Surrogate-model predictions

ML-r²SCAN+rVV10 predicts that K-terminated cubic perovskite-type KMgF3(001) with a Ni(111) overlayer (remark: this method failed a lab check: a work of adhesion's change between two substrates) has an ideal work of separation of 0.3 J/m².